Calculated results with some random noise added

The (N_O + Sr_Zr) complex in monoclinic ZrO2 (P2_1/c) was studied in approximate HSE06, where its transition level ε(3−/1−) measured down from the CBM equals 2.51 eV.
Within approximate HSE06, the (Lu_Hf + Sn_Hf) complex in baddeleyite-type HfO2 is found to have a transition level ε(0/1+) measured from the VBM of 0.12 eV.
Mg on Si's site next to interstitial Cu in α-quartz SiO2 (P3221) was studied in approximate HSE06 (remark: Mg_Si–Cu_i can rearrange into a lower defect; the host may rearrange around Mg_Si(+1); a lower state of Mg_Si(+1) may be missing), where its E_b (isolated defects minus complex) for p-type limit, E_F = E_v equals 1.21 eV.
The (Sn_Ga + V_N) complex in GaN was studied in approximate HSE06, where its E_b (isolated defects minus complex) for Sn_Ga¹⁺ + V_N¹⁻ -> (Sn_Ga–V_N)⁰ equals 1.45 eV.
The (B_Mg + H_i) complex in MgO was studied in approximate HSE06, where its E_b (isolated defects minus complex) for B_Mg¹⁺ + H_i¹⁻ -> (B_Mg–H_i)⁰ equals 4.58 eV.
Within approximate HSE06, the (Cl_C + Ti_Si) complex in 4H-SiC is found to have an E_b (isolated defects minus complex) for Cl_C⁰ + Ti_Si⁰ -> (Cl_C–Ti_Si)⁰ of 0.7 eV.
Within approximate HSE06, the (C_O + Y_Zr) complex in HfZrO4 (Pc) (an ordered alloy) (remark: the host may rearrange around C_O–Y_Zr(+3)) is found to have a transition level ε(2+/3+) measured from the VBM of 2.34 eV.
Within approximate HSE06, the (C_O + V_O) complex in α-Al2O3 (R-3c) is found to have an E_b (isolated defects minus complex) for C_O¹⁻ + V_O¹⁺ -> (C_O–V_O)⁰ of 0.89 eV.
The (Hf_Al + Si_Al) complex in AlN was studied in approximate HSE06 (remark: the host may rearrange around Hf_Al–Si_Al(-2)), where its E_b (isolated defects minus complex) for Hf_Al¹⁻ + Si_Al¹⁻ -> (Hf_Al–Si_Al)²⁻ equals 1.29 eV.
Cu interstitial migration in hexagonal BN (P6_3/mmc) (neutral charge state, unpaired electrons: 1) was studied in approximate r2SCAN, where its migration barrier within the (0 0 1) plane equals 0.19 eV.
Al on Ga's site next to Sn on In's site in InGaZnO4 (P2/m) (an ordered alloy) was studied in approximate HSE06, where its E_b (isolated defects minus complex) for p-type limit, E_F = E_v equals -0.24 eV.
Within approximate HSE06, Sn on Ga's site next to a vacancy of As in zinc-blende GaAs (F-43m) (remark: Sn_Ga–v_As can rearrange into a lower defect; v_As can rearrange into a lower defect) is found to have an E_b (isolated defects minus complex) for neutral defects of 1.73 eV.
The (F_O + Zr_In) complex in bixbyite In2O3 (Ia-3) was studied in approximate HSE06, where its E_b (isolated defects minus complex) for E_F = E_v + E_g/2 equals -0.25 eV.
Within approximate HSE06, the (Hf_La + Y_La) complex in hexagonal La2O3 (P-3m1) is found to have an E_b (isolated defects minus complex) for Hf_La¹⁺ + Y_La⁰ -> (Hf_La–Y_La)¹⁺ of 0.13 eV.
Within approximate HSE06, Pd migration by the interstitial mechanism in TiO2 (P42/mnm) (rutile, charge +2) is found to have an E_m along [0 0 1] of 0.46 eV.
The (Li_Zn + Li_i) complex in ZnO was studied in approximate HSE06 (remark: Li_Zn probably holds its hole too weakly here), where its E_b (isolated defects minus complex) for Li_Zn¹⁻ + Li_i¹⁺ -> (Li_Zn–Li_i)⁰ equals 0.74 eV.